crystal & method & remark & formation energy [eV/atom] \\
\hline
amorphous Sr71N29 at 2.482 g/cm³ & ML-r²SCAN+rVV10 & a learned potential made the glass & -0.44 \\
amorphous Hf-Al-O-N (cation ratio Hf:Al = 86:14, N/(N+O) = 0.46) & ML-r²SCAN+rVV10 & a learned potential made the glass & -2.71 \\
amorphous ZrYLaHfO$_x$ (Zr:Y:La:Hf = 46:33:12:9) & ML-r²SCAN+rVV10 & a learned potential made the glass & -3.77 \\
amorphous AlTiLaO$_x$ (Al:Ti:La = 60:24:16) & ML-r²SCAN+rVV10 & a learned potential made the glass & -3.36 \\
amorphous TaLuO$_x$ (Ta:Lu = 61:39) & ML-r²SCAN+rVV10 & a learned potential made the glass & -3.32 \\
amorphous Ge–Se–S (45 at.% Ge, 28 at.% Se and 27 at.% S) & ML-r²SCAN+rVV10 & a learned potential made the glass & -0.17 \\
amorphous TeTaBiO$_x$ (Te:Ta:Bi = 64:24:12) & ML-r²SCAN+rVV10 & a learned potential made the glass & -1.66 \\
amorphous TiLaO$_x$ (Ti:La = 56:44) & ML-r²SCAN+rVV10 & a learned potential made the glass & -3.59 \\
amorphous Ge–Te–Se (39 at.% Ge, 14 at.% Te and 47 at.% Se) & ML-r²SCAN+rVV10 & a learned potential made the glass & -0.12 \\
hafnium titanium strontium oxide glass (Hf$_{0.49}$Ti$_{0.29}$Sr$_{0.22}$O$_{1.78}$) & ML-r²SCAN+rVV10 & a learned potential made the glass & -3.57 \\
amorphous HfTiPO$_x$ (Hf:Ti:P = 62:25:13) & ML-r²SCAN+rVV10 & a learned potential made the glass & -3.45 \\
amorphous Co–Al–P (76 at.% Co, 15 at.% Al and 9 at.% P) & ML-r2SCAN & a learned potential made the glass & -0.10 \\